formula	method	electron barrier [eV]
CuPd(110) on Al2O3(11−20) (corundum structure)	ML-r2SCAN+rVV10 with HSE06 band edges	3.63
Ag(111) on Y2Si2O7(110) (thortveitite structure)	ML-r2SCAN+rVV10 with HSE06 band edges	2.71
Bi(0001) on MgTiO3(10−14) (ilmenite structure)	ML-r2SCAN+rVV10 with HSE06 band edges	1.21
Au(111)/MgTiO<sub>3</sub>(10−14) (ilmenite type) interface	ML-r2SCAN+rVV10 with HSE06 band edges	1.78